Learned estimates of DFT results for materials that may not exist (not first-principles results)

When Cd2Nb4S (20-3) (C2/m) is calculated with ML-r²SCAN, the work function φ is 4.07 eV.
When Al0.875Ga0.125As0.8125P0.1875/AlAs on GaAs(001) is calculated with ML-HSE06 + SOC (remark: this method failed a lab check), the CBM of AlAs relative to Al0.875Ga0.125As0.8125P0.1875 is 0.02 eV.
When Cr2NbTaS3 (001) (P2) is calculated with ML-r²SCAN, the work function φ is 4.45 eV.
When Ca5ScSi4 (100) (Amm2) is calculated with ML-r²SCAN, the γ_surf is 0.72 J/m^2.
When amorphous B81P19 oxide is calculated with ML-r²SCAN (remark: a learned potential made the glass), the static dielectric constant is 3.91.
When melt-quenched amorphous Si29.9Mg7O55.5N7.6 is calculated with ML-r2SCAN with HSE06's shift (remark: a learned potential made the glass; this method failed a lab check), the estimated optical gap E_opt from Tauc extrapolation is 6.06 eV.
We ran ML-r2SCAN+rVV10 on melt-quenched amorphous hafnium calcium strontium oxide (Hf0.63Ca0.25Sr0.12O1.63) (remark: a learned potential made the glass) and found that its energy of formation is -3.61 eV atom⁻¹.
When La4Hf3O12 (P1) (at 300 K) is calculated with ML-r²SCAN, the lattice thermal conductivity κ_l in the absence of isotopic disorder is 2.48 W/mK.